Estimates, from a fitted model

Table. ML-estimated Poisson's ratio.
CaW0.25Pt0.75O3 = 0.31
Li4Ce3C4 = 0.26
Ba0.42Ni4Sb8.66Sn3.34 = 0.26
YbGa6 = 0.29
Al0.8Co5.52Fe0.8W0.88 = 0.29
V2Hg = 0.30
C6CoH3N4 = 0.31
SmInCN = 0.28
Zr3SiTe1.6O6.4 = 0.32
V4CuO11 = 0.28
TmP = 0.21
AlH7CN = 0.26
SiGe0.019C1.017 = 0.16
Ba0.92Co4Sb5.7Sn6.3 = 0.24
Sm0.02Nd1.98O3 = 0.33
Ni4As10.5Sn1.5 = 0.28